Estimated by a model fitted to DFT

surrogate HSE predicts that Zn_Si–Feᵢ in diamond cubic Si in Fd3̄m, No. 227 has a binding energy Eb (Zn_Si′ + Feᵢ• ⇌ (Zn_Si-Feᵢ)×, > 0 is attractive) of 1.3 eV.
ML-HSE gives Ge_Al–Li_Al in α-Al₂O₃ a binding energy Eb (Ge_Al• + Li_Al′′ ⇌ (Ge_Al-Li_Al)′, > 0 is attractive) of 1.18 eV.